Estimated by a model fitted to DFT

estimated r²SCAN+rVV10 gives a film of FeRh(110) [Pm-3m] on Cs(111) [Im-3m] an ideal work of separation (W_sep) of 0.82 J/m^2.

estimated r²SCAN+rVV10 predicts that I4/mmm Pt2Si(112) on P42/mnm RuIn3(101) (remark: this method failed a lab check: work of separation) has an ideal work of separation (W_sep) of 2.66 J/m^2.

estimated r²SCAN+rVV10 predicts that a film of ZrIr3(111) [Pm-3m] on TeO3(0001) [R-3c] (remark: this method failed a lab check: work of separation) has an ideal work of separation (W_sep) of 4.51 J/m^2.

estimated r²SCAN+rVV10 gives a film of MgAu(110) [Pm-3m] on CdAs2(100) [I4_122] (remark: this method failed a lab check: work of separation) an ideal work of separation (W_sep) of 1.06 J/m^2.

estimated r²SCAN+rVV10 predicts that a film of Pd2Si(0001) [P-62m] on PbTe(100) [Fm-3m] (remark: this method failed a lab check: work of separation) has an ideal work of separation (W_sep) of 1.3 J/m^2.

estimated r²SCAN+rVV10 gives a film of Cu2ZnSnS4(001) [I-4] on SrTiO3(100) [Pm-3m] an ideal work of separation (W_sep) of 1.16 J/m^2.

estimated r²SCAN+rVV10 gives a film of FeNi(100) [P4/mmm] on GeS(100) [Pnma] (remark: this method failed a lab check: work of separation) an ideal work of separation (W_sep) of 2.06 J/m^2.

estimated r²SCAN+rVV10 gives a film of HoHg(110) [Pm-3m] on CoSi(110) [P2_13] an ideal work of separation (W_sep) of 2.7 J/m^2.

estimated r²SCAN+rVV10 predicts that a film of RbHoS2(0001) [R-3m] on Ge2As2Te5(0001) [P-3m1] has an ideal work of separation (W_sep) of 0.29 J/m^2.

estimated r²SCAN+rVV10 predicts that a film of TiGa3(112) [I4/mmm] on TaAs(001) [I4_1md] has an ideal work of separation (W_sep) of 3.97 J/m^2.

estimated r²SCAN+rVV10 gives Pm-3m LaZn(110) on Fm-3m TaC(100) an ideal work of separation (W_sep) of 2.25 J/m^2.

estimated r²SCAN+rVV10 predicts that a film of Ni3Si(100) [Pm-3m] on NiSi(001) [Pnma] has an ideal work of separation (W_sep) of 4.56 J/m^2.